Calculated results with some random noise added

According to approximate HSE06, a complex of Sc substituting for Ga and an extra N atom between lattice sites at nearest-neighbour separation in wurtzite GaN has a pair binding energy at total charge +2 of 0.62 eV. At the approximate r2SCAN level, interstitial Li atoms carrying total charge +1 in α-quartz SiO2 shows an activation energy for migration (along [0 0 1]) of 0.52 eV. At the approximate HSE06 level, the Al_Zr-La_Hf pair in Hf0.5Zr0.5O2 in hafnia's polar orthorhombic form, with Hf and Zr in alternate (001) planes (remark: the host may rearrange around Al_Zr–La_Hf(0)) shows an energy of the 0/-2 transition above the valence band top of 1.71 eV. According to approximate HSE06, Sc on Hf's site next to Zr on Hf's site in baddeleyite-type HfO2 has an energy lowering upon pairing, Sc_Hf(0) + Zr_Hf(0) → Sc_Hf–Zr_Hf(0) of 0 eV. According to approximate HSE06, one S atom in place of a host C atom adjacent to Ge at a site normally held by Si in 4H-SiC (space group P63mc) has a binding energy (positive if they attract) (Ge_Si(0) + S_C(0) → Ge_Si–S_C(0)) of -0.39 eV. At the approximate r2SCAN level, the Ta interstitial in charge state +2 in Al2O3 (corundum, unpaired electrons: 1) shows a migration barrier (along [0 0 1]) of 2.91 eV.